According to ML-DFT-r2SCAN, the (111) surface plane of Pb2GdAl3O8 (lead gadolinium aluminum oxide) in #224 has a γ_surf of 1.1 J/m².

According to ML-r2SCAN+rVV10, a-Zn19.1Ge10.5Hf5.7Ga5.3O59.4 (remark: a learned potential made the glass) has a gravimetric density of 5.9 g cm⁻³.

At the ML-r2SCAN+rVV10 level, Mg(GeO3)2·2H2O in #14 (remark: without LO-TO splitting) shows a top zone-centre optical mode of 3775 1/cm.

At the ML model of a dielectric-dependent hybrid + SOC level, PbZrO3/SrHfO3 on LaInO3(001) (remark: this method failed a lab check) shows a band offset VBM(PbZrO3) − VBM(SrHfO3) of 1.2 eV.

According to ML-r2SCAN+rVV10, MoSiO5 in #64 (remark: without LO-TO splitting) has a top zone-centre optical mode of 1105 1/cm.

According to ML-DFT-r2SCAN, MoNi4 on InAlAs2(001) has an interfacial energy of 0.7 J/m².

According to ML-DFT-r2SCAN, Mg2Be2Cu10Si3 (magnesium beryllium copper silicide) in #64 has a predicted energy gap of 0.0 eV.

At the ML-r2SCAN, from the Fermi surface level, Sb4SiSe7 in #164 shows a mean plasma frequency of 0.8 eV.

According to ML-r2SCAN+rVV10, amorphous Si17As28Se55 (remark: a learned potential made the glass) has a formation energy of -0.2 eV/atom.

According to ML-r2SCAN+rVV10 with HSE06 band edges, 1L-α-In2Se3 (octahedral In down) contacted by TiN (100) (remark: this method failed a lab check) has an n-type Schottky barrier of -0.6 eV.

According to ML-r2SCAN+U and HSE06, Li8Ni2Ge3W2O18 in C2 has a high-frequency dielectric constant of 3.7.

According to ML-DFT-r2SCAN, largely disordered BeW on an a-HfO2 substrate, with 7 interfacial O atoms per nm² (remark: a learned potential made the glass; this method failed a lab check) has a Φ_m,eff of 4.3 eV.

According to ML-DFT-r2SCAN, Ga3B5O12 in #8 (temperature: 300) has an isotropic average of the lattice thermal conductivity tensor at room temperature without isotopic disorder (phonon Boltzmann equation, r2SCAN meta-GGA) of 13 W m-1 K-1.

According to ML-DFT-r2SCAN, the (100) surface plane of CdInAlTe4 (cadmium indium aluminum telluride) in #82 has a γ_surf of 0.4 J/m².

At the ML-r2SCAN+rVV10 level, the Na (110)/CdF2 (111) (fluorite structure) interface (remark: this method failed a lab check) shows an interface separation energy of 1.1 J/m².

At the ML-r2SCAN+rVV10 level, V7SiNi14Se29 in #44 shows a rigidity modulus of 31 GPa.

At the ML-HSE06 + SOC level, the junction between GaAsP (P content 6.25%) and GaAs, strained to AlAs0.55Sb0.45 (001) (remark: this method failed a lab check) shows a band offset CBM(GaAs) − CBM(GaAs0.9375P0.0625) of 0.0 eV.

At the ML-r2SCAN+rVV10 level, Si (111) (Fd-3m)/As (0001) (R-3m) (remark: this method failed a lab check) shows a work of separation per unit area of 1.2 J/m².

According to ML-DFT-r2SCAN, LaMgPd in P4/nmm has a plasma energy of 4.2 eV.

At the ML-RPBE level, the (100) surface plane of Co4In2FeRuO12 in #1 shows a DFT-RPBE adsorption energy E_ads of O of 1.7 eV.

At the ML-DFT-r2SCAN level, BaSr2TaO5 in Immm shows a rigidity modulus of 58 GPa.

At the ML-DFT-r2SCAN level, Ca3ScRhO6 (calcium scandium rhodium oxide) in #167 (absolute temperature 300 K) shows a lattice thermal conductivity κ_pure of isotopically pure material of 5 W m-1 K-1.

According to ML-r2SCAN+rVV10, BL ZrTe (remark: this method failed a lab check) has a separation energy per unit area of 0.49 J/m².

At the ML-DFT-r2SCAN level, amorphous iron-boron-phosphorus alloy (74 at.% Fe, 8 at.% B and 18 at.% P) (remark: a learned potential made the glass) shows a gravimetric density of 7.0 g cm⁻³.

At the ML-RPBE level, the (11-20) surface plane of Ba-Ca-Y-Au compound BaCa3YAu5 in #188 shows a DFT-RPBE adsorption energy E_ads of C of 3.3 eV.

At the ML-DFT-r2SCAN level, one germanium and one niobium atom with their lattice sites swapped in NbGe5 (niobium germanide) in #123 (charge: 0) shows a site-exchange energy for two neighboring atoms of 2.5 eV.

At the ML-DFT-r2SCAN level, C8H4Br2O2 in C2/c (remark: without LO-TO splitting) shows a top zone-centre optical mode of 3017 1/cm.

At the ML-r2SCAN+rVV10 level, CsRbPdBr4 (cesium rubidium palladium bromide) in #47 shows an E_form of -1.4 eV/atom.

According to ML-r2SCAN+rVV10, the Pt (001)/Pd2Si (11−21) (Fe2P structure) interface (remark: this method failed a lab check) has an interface separation energy of 4.0 J/m².

According to ML-DFT-r2SCAN, ReSc on an a-Al2O3 substrate (remark: a learned potential made the glass) has an unrelaxed work of separation of 3.6 J/m².

At the ML-r2SCAN with HSE06 band edges level, an O vacancy defect in Ca3Ra4O7 (calcium radium oxide) in #71 (remark: further charges may be stable) shows a (0/+1) donor level above the valence band of 3.4 eV.

According to ML-DFT-r2SCAN, the (131) surface plane of Pr-Tl compound PrTl2 in #65 has an electron work function of 3.5 eV.